ML-r²SCAN predicts that Sr2CaZr3O9 in P4/mmm has a mean lattice thermal conductivity with one isotope of each element at 300 K by the Boltzmann equation in r2SCAN of 2.68 W/(m K). ML-r²SCAN predicts that a neutral cobalt-site vacancy (VCo) in ScMo3Co8Au4 in R-3m, #166 (Co-rich limit) has a formation energy of 0.97 eV. ML-r²SCAN predicts that Ni0.38Fe0.29Ta0.19B0.14 amorphous alloy (remark: a learned potential made the glass) has a density of 10.62 g/cm³. ML-r²SCAN gives La2Ni4AuAs3 in P-4m2, #115 a formation energy of -0.79 eV per atom. ML-r²SCAN+rVV10 gives K3VO3Se in P21/m, #11 an electron effective mass of 7.8 electron masses. an ML model of a learned potential gives a-Ge0.34Sb0.08Se0.58 a density of 4.59 g/cm³. ML-r²SCAN gives Gd3MgHO5 in Cmc21, #36 an electron effective mass of 2.53 electron masses. ML-r²SCAN+rVV10 with HSE06 band edges predicts that Im-3m Nb(110) on I4/mmm Ba4As2O(001) (remark: this method failed a lab check) has an electron barrier of -0.16 eV. ML-r²SCAN+rVV10 with HSE06 band edges gives W(110)/fluorite-type BaF2(111) an electron barrier of 2.89 eV. ML-r²SCAN+rVV10 gives amorphous magnesium hafnium aluminum silicon oxynitride (Hf/(Mg+Hf+Al+Si) = 0.26, Al/(Mg+Hf+Al+Si) = 0.24, Si/(Mg+Hf+Al+Si) = 0.19, N/(N+O) = 0.5) (remark: a learned potential made the glass) a density of 5.23 g/cm³. ML-PBE0 predicts that Sr5Al6O14 in Cmc21 has a predicted band gap of 6.24 eV. ML-r²SCAN+rVV10 predicts that a 1T-TaSe2 contact to monolayer InSe has a unrelaxed work of separation of 0.24 J/m². ML-r²SCAN+rVV10 predicts that bilayer ThTeSe4 (remark: this method failed a lab check) has a work of separation of 0.273 J/m². ML-r²SCAN predicts that amorphous Ga75Y25 oxide (remark: a learned potential made the glass) has a formation energy of -2.59 eV/atom. ML-r²SCAN+rVV10 gives an Au(111) contact to monolayer BiOCl a unrelaxed work of separation of 0.38 J/m². ML-r²SCAN gives Ca12MnSi3Te7 in F-43m (temperature: 300) a mean lattice thermal conductivity with one isotope of each element at 300 K by the Boltzmann equation in r2SCAN of 1.50 W/(m K).